potassium arsenide (K3As) [P6_3cm, hexagonal], temperature: 300 by ML-r2SCAN+rVV10 => directionally averaged lattice thermal conductivity κl at 300 K for a monoisotopic composition (Peierls–Boltzmann equation, r2SCAN) 0.7 W/(m·K)
YRhTe [F-43m], at 300 K by ML-r2SCAN => phonon thermal conductivity of the isotopically pure crystal 7 W/(m·K)
Co1 Cu1 O2 [C2/m, monoclinic], at 300 K by ML-r2SCAN => phonon thermal conductivity of the isotopically pure crystal 65 W/(m·K)
ZnCd2S3 [Cmc21], at 300 K by ML-r2SCAN => phonon thermal conductivity of the isotopically pure crystal 9 W/(m·K)
Bi2 Mg1 Na2 Nb4 O15 [Cmc2_1, orthorhombic] by ML-r2SCAN => directionally averaged lattice thermal conductivity κl at 300 K for a monoisotopic composition (Peierls–Boltzmann equation, r2SCAN) 1.4 W/(m·K)
Ba8 O50 V16 Zr1 [Imm2, orthorhombic] by ML-r2SCAN => directionally averaged lattice thermal conductivity κl at 300 K for a monoisotopic composition (Peierls–Boltzmann equation, r2SCAN) 1.0 W/(m·K)
Bi1 Cu1 La2 Se5 [P3m1, trigonal] by ML-r2SCAN => directionally averaged lattice thermal conductivity κl at 300 K for a monoisotopic composition (Peierls–Boltzmann equation, r2SCAN) 1.1 W/(m·K)
ordered K0.5Li0.5O [P2_1/m, monoclinic] by ML-r2SCAN => directionally averaged lattice thermal conductivity κl at 300 K for a monoisotopic composition (Peierls–Boltzmann equation, r2SCAN) 3.1 W/(m·K)
ZnGaGeN3 [Pna21] by ML-r2SCAN => directionally averaged lattice thermal conductivity κl at 300 K for a monoisotopic composition (Peierls–Boltzmann equation, r2SCAN) 80 W/(m·K)
Ag2PdAl2S6 [C2/m], at 300 K by ML-r2SCAN => phonon thermal conductivity of the isotopically pure crystal 6 W/(m·K)
lutetium pyrogermanate (Lu2Ge2O7) [Fd-3m, cubic], at 300 K by ML-r2SCAN => phonon thermal conductivity of the isotopically pure crystal 5 W/(m·K)
Bi1 Cl1 O2 Pb1 [Pnma, orthorhombic] by ML-r2SCAN => directionally averaged lattice thermal conductivity κl at 300 K for a monoisotopic composition (Peierls–Boltzmann equation, r2SCAN) 1.5 W/(m·K)
iridium diphosphide (IrP2) [P2_1/c, monoclinic], at 300 K by ML-r2SCAN => phonon thermal conductivity of the isotopically pure crystal 53 W/(m·K)
Hf3PbO8 [P2] by ML-r2SCAN => directionally averaged lattice thermal conductivity κl at 300 K for a monoisotopic composition (Peierls–Boltzmann equation, r2SCAN) 7 W/(m·K)
Ni1 O1 Sr1 Te1 [P6_3mc, hexagonal], at 300 K by ML-r2SCAN => phonon thermal conductivity of the isotopically pure crystal 5 W/(m·K)
Cd9 Co2 Hg3 K1 Te14 [C2/c, monoclinic] by ML-r2SCAN => directionally averaged lattice thermal conductivity κl at 300 K for a monoisotopic composition (Peierls–Boltzmann equation, r2SCAN) 0.5 W/(m·K)
O5 Ti1 Yb2 [Pnma, orthorhombic], at 300 K by ML-r2SCAN => phonon thermal conductivity of the isotopically pure crystal 7 W/(m·K)
In1 Li3 N2 [P2_1/c, monoclinic], at 300 K by ML-r2SCAN => phonon thermal conductivity of the isotopically pure crystal 3 W/(m·K)
Br3 Cs2 H1 O2 [P-1, triclinic], at 300 K by ML-r2SCAN+rVV10 => phonon thermal conductivity of the isotopically pure crystal 0.4 W/(m·K)
Ta2O5 [C2/c], at 300 K by ML-r2SCAN => phonon thermal conductivity of the isotopically pure crystal 9 W/(m·K)
KV(PO4)F [P-1], at 300 K by ML-r2SCAN+U => phonon thermal conductivity of the isotopically pure crystal 2.2 W/(m·K)
LaCl3 [Cmcm], at 300 K by ML-r2SCAN+rVV10 => phonon thermal conductivity of the isotopically pure crystal 2.7 W/(m·K)
Ga2 Mn1 Ni1 O6 [C2/c, monoclinic], at 300 K by ML-r2SCAN+U => phonon thermal conductivity of the isotopically pure crystal 18 W/(m·K)
As7 Cd4 Cs3 Ga2 Si1 [P-1, triclinic] by ML-r2SCAN+rVV10 => directionally averaged lattice thermal conductivity κl at 300 K for a monoisotopic composition (Peierls–Boltzmann equation, r2SCAN) 0.8 W/(m·K)
ordered Mg0.75Zn0.25S [I-42m, tetragonal] by ML-r2SCAN+rVV10 => directionally averaged lattice thermal conductivity κl at 300 K for a monoisotopic composition (Peierls–Boltzmann equation, r2SCAN) 17 W/(m·K)
Ru1 Te1 Zr1 [F-43m, cubic], at 300 K by ML-r2SCAN => phonon thermal conductivity of the isotopically pure crystal 21 W/(m·K)
Al3 Ce1 Na2 O9 Sc1 [P4mm, tetragonal], at 300 K by ML-r2SCAN => phonon thermal conductivity of the isotopically pure crystal 6 W/(m·K)
Mn1 S6 Sc1 Y2 [P2_1/c, monoclinic] by ML-r2SCAN+rVV10 => directionally averaged lattice thermal conductivity κl at 300 K for a monoisotopic composition (Peierls–Boltzmann equation, r2SCAN) 2.0 W/(m·K)
La2 N3 Sc1 [C2/c, monoclinic] by ML-r2SCAN+rVV10 => directionally averaged lattice thermal conductivity κl at 300 K for a monoisotopic composition (Peierls–Boltzmann equation, r2SCAN) 3.2 W/(m·K)
Gd1 La3 Mo1 O9 [P6_3, hexagonal], at 300 K by ML-r2SCAN => phonon thermal conductivity of the isotopically pure crystal 2.0 W/(m·K)
BaTi2O5 [Cmcm], at 300 K by ML-r2SCAN => phonon thermal conductivity of the isotopically pure crystal 3.1 W/(m·K)
Al1 Fe1 Hf1 Ir1 [F-43m, cubic], at 300 K by ML-r2SCAN => phonon thermal conductivity of the isotopically pure crystal 21 W/(m·K)